Output of a DFT surrogate (not simulated directly)

Formula, Symmetry, Case, Functional, Result
CuScSnS3, "P21/m, #11", -, ML-r2SCAN+rVV10, electron mass (along c) 1.38 m_e
Mg3YIr4, "Pmmm, #47", -, ML-r²SCAN, interband ε2 (2 eV) 13.5
Ca6VN5, "P63/mcm, #193", -, ML-r²SCAN, widest phonon gap 200 cm-1
Rb2NaTlCl6, "P21/c, #14", -, ML-r2SCAN+rVV10, predicted least direct gap with spin-orbit coupling 2.74 eV
RbAsO2F2, "Pnma, #62", -, ML-r2SCAN + spin-orbit coupling, conduction spin splitting coefficient α 0.0000 eV Å
Sr2MgWO6, "P21/c, #14", -, ML-r²SCAN, gap slope with pressure 11 meV/GPa
IrAlSi, "F-43m, #216", -, ML-r²SCAN, interband ε2 (2 eV) 6.8
Ni4Rh3Ir2, C2/m, -, ML-r²SCAN, daylight through a 10 nm film 12.0 %
LiY2IrO6 (011) surface, "P21/c, #14", from the bulk band edges, ML-r²SCAN, electron affinity 4.61 eV
CaZnCdF6, "P-31c, #163", at T = 300 K, ML-r2SCAN+U, heat capacity weighted anharmonic linewidth percent of frequency 4.01
Tl2GeWO6, "R3, #146", -, ML-r2SCAN+rVV10, volume 14.9 Å³ per atom
PdAt2Zn4, "Cmmm, #65", -, ML-r²SCAN, reflectance (633 nm) 44.8 %